Estimates, from a fitted model

ML-estimated average atomic volume [Å³]
MoH14C4S2N2O11 | 9.48
MnAsLiO3 | 13.02
CoAsH6C2NO5 | 9.94
PrAgSe2O8 | 14.20
SbTeS | 28.1
K2Se2Hg | 32.4
BaPr2ZnO5 | 14.93
FeAsSe3 | 22.7